Estimated by a model fitted to DFT

Calculations on Pm-3m TaIr3(110) on Pm-3m LaZn(110) with ML-predicted r²SCAN+rVV10 yield a work of separation of 4.49 J m⁻².

Calculations on monoclinic HfO₂(111̄) grown on cubic SiC₂N₄(100) with ML-predicted r²SCAN+rVV10 yield a work of separation of 1.58 J m⁻².

Calculations on monoclinic TaSb₂(201̄) grown on tetragonal MnIr(110) with ML-predicted r²SCAN+rVV10 yield a work of separation of 2.79 J m⁻².

Calculations on AlB2-type YSi₂(112̄0) grown on orthorhombic K₂PtS₂(011) with ML-predicted r²SCAN+rVV10 (remark: this method failed a lab check: work of separation) yield a work of separation of 0.42 J m⁻².

With ML-predicted r²SCAN+rVV10, we obtain for P63/mmc Ru(10-10) on P63/mmc Ti2AlN(0001) a work of separation of 6.21 J m⁻².

With ML-predicted r²SCAN+rVV10, we obtain for hexagonal NiAs(101̄0) grown on cubic NiAl(111) a work of separation of 2.52 J m⁻².

With ML-predicted r²SCAN+rVV10, we obtain for zinc-blende BeTe(100) grown on orthorhombic LaScO₃(100) a work of separation of 1.59 J m⁻².

Calculations on monoclinic Nb₂Se₃(101̄) grown on cubic CoSi(110) with ML-predicted r²SCAN+rVV10 yield a work of separation of 0.69 J m⁻².